Task: estimate the ML-r2SCAN meta-GGA result for PdCoO2 on AlGaN2(0001).
Answer: interfacial energy γ -2.4 J/m^2

Q: What does ML-HSE06 hybrid DFT give for the (10-12) surface of GaAsO4 (space group P3121) (from the bulk band edges)?
A: The ionization potential (IP) is 10.2 eV.

Task: estimate the ML-r2SCAN meta-GGA result for NbAu2 on AlP(110).
Answer: interfacial energy γ 1.2 J/m^2

Task: estimate the ML-r2SCAN meta-GGA result for Y3Au3Bi4 (space group I-43d).
Answer: direction-averaged phonon thermal conductivity of the isotopically pure crystal at 300 K from the Boltzmann transport equation with r2SCAN 1.2 W/(m K)

Task: estimate the ML-r2SCAN+rVV10 result for Pm-3m Ba3SnO(110) on Pm-3m NiAl(110) (remark: this method failed a lab check).
Answer: work of separation 1.1 J/m^2

Task: estimate the ML-r2SCAN+rVV10 with HSE06 band edges result for SrMg2N2(10-11) (P-3m1) on HfS2(0001) (P-3m1).
Answer: barrier height for holes going from the film to the substrate 1.1 eV

Task: estimate the ML-r2SCAN meta-GGA result for HfGa2Ni6 (space group C2/m).
Answer: predicted energy gap 0.0 eV

Q: What does ML-HSE06 hybrid DFT give for Al on Ge's site in CaGeN2 (space group P21/c) (remark: further charges may be stable)?
A: The (0/-1) defect level above the top of the valence band is 0.5 eV.

Q: What does ML-HSE06 hybrid DFT give for Li3Sr2US6 (space group C2/m)?
A: The predicted energy gap is 2.8 eV.

Task: estimate the ML-r2SCAN+rVV10 result for the K2PaMoO6 (001) surface (space group I4/mmm).
Answer: ionization potential (IP) 2.1 eV

Task: estimate the ML-HSE06 hybrid DFT result for phosphorus on the oxygen site (P_O) in cubic dysprosia (remark: further charges may be stable; 4f levels left out).
Answer: (0/-1) defect level above the top of the valence band 3.2 eV

Q: What does ML-r2SCAN meta-GGA give for CaCdS2 (space group Cm) (at 300 K)?
A: The κ_L (isotopically pure) is 3 W/(m K).